# Output of a DFT surrogate for known or invented materials (not first-principles results)

Calculations on Ba3Mn5Re5Pb2S10 [I222] with ML-r2SCAN+U yield a mean electron effective mass of 2.65 electron masses.